compound  symmetry  system  functional  remark  result
NaAgAl2F8  P2_1/m, monoclinic  -  ML-r²SCAN  -  CBM effective mass 0.64 mₑ
amorphous Ge0.7N0.3O2.15/Ge  -  -  ML-r2SCAN with hybrid band edges  a learned potential made the glass; this method failed a lab check  CBO (Ge0.7N0.3O2.15 relative to Ge) 1.75 eV
Zr2MoCN  P4/nmm, tetragonal  (111) slab  ML-r²SCAN  -  γ_surf 2.15 J/m2
Rb4Nb3VW4O24  C2/c  (001) surface  ML-r²SCAN  -  γ_surf 0.53 J/m2
Mg3TiSn2N6  Pmc2_1, orthorhombic  F_Sn  ML-r2SCAN with HSE06 band edges  further charges may be stable  trap level Et − Ev (0/-) 2.01 eV
Imm2 Cu2SnTe3(010) on Fm-3m BaS(100)  -  -  ML-r2SCAN+rVV10 with HSE06 band edges  this method failed a lab check  Schottky barrier height for electrons 1.49 eV
BaTe3  P-42_1m, tetragonal  As_Te, Δμ at the growth limit of lowest defect ΔHf  ML-r2SCAN+rVV10 with HSE06 band edges  further charges may be stable  formation energy for EF in the middle of the band gap 0.61 eV
single-layer α-In2Se3 (octahedral In down) in contact with TiN(110)  -  -  ML-r2SCAN+rVV10  -  unrelaxed interfacial cleavage energy 3.06 J/m2
IrSbTe  P213  I on Te's site, in the growth that favours it most  ML-r2SCAN with HSE06 band edges  further charges may be stable  formation energy for EF in the middle of the band gap 1.40 eV
Cd3In4Bi5  C2/m  -  ML-r2SCAN+rVV10  -  E_f 0.05 eV atom⁻¹
ThZr3C2Ge2  Imma, orthorhombic  -  ML-r²SCAN  -  E_f -0.82 eV atom⁻¹
K2InF5  Pnma, orthorhombic  -  ML-r2SCAN+U  -  rigidity modulus 19.5 GPa
CaZnSn2As4  I-4, tetragonal  -  ML-r²SCAN  -  average lattice thermal conductivity κL at 300 K without isotope scattering (Boltzmann transport equation, r2SCAN) 1.76 W m-1 K-1
Fe4MoWO12  P4/mmm, tetragonal  -  ML-r2SCAN+U  -  hole effective mass 1.83 mₑ
Fm-3m Ag(100) on P63/mmc MoTe2(0001)  -  -  ML-r2SCAN+rVV10 with HSE06 band edges  this method failed a lab check  Schottky barrier height for electrons 0.30 eV
La2GeO2S3  Pnma, orthorhombic  (010) slab, from the bulk band edges  ML-HSE06  -  valence band maximum below the vacuum level 6.30 eV
Sr2La3Mg9Al3Cu9  C2/m, monoclinic  -  ML-r²SCAN  -  E_f -0.16 eV atom⁻¹
ZrTi4Zn  P4/mmm  -  ML-r²SCAN  -  Drude plasma frequency 3.34 eV
amorphous Si45Mg44Ti11 oxynitride with 28% N  -  -  ML-r²SCAN  a learned potential made the glass  formation energy per atom (ΔEf) -2.40 eV atom⁻¹
Ti3CoN2  P6_3/mmc, hexagonal  (11-21) slab  ML-RPBE  -  E_ads(H) from RPBE -0.92 eV
AlSb–Hg0.25Cd0.75Se heterointerface, (001) orientation, at the in-plane lattice constant of InAs  -  -  ML-HSE06 + spin-orbit coupling  this method failed a lab check  CBO (Hg0.25Cd0.75Se relative to AlSb) -1.46 eV
In0.4375Ga0.5625As/ZnTe on Al0.75Ga0.25P(001)  -  -  ML-HSE06 + spin-orbit coupling  this method failed a lab check  VBO (In0.4375Ga0.5625As relative to ZnTe) -0.18 eV
AgCo7Al4  P-3m1  (01-12) surface  ML-r²SCAN  -  WF 4.69 eV
YIr(CN)4  I4/m, tetragonal  -  ML-r²SCAN  -  r2SCAN electronic dielectric constant 3.65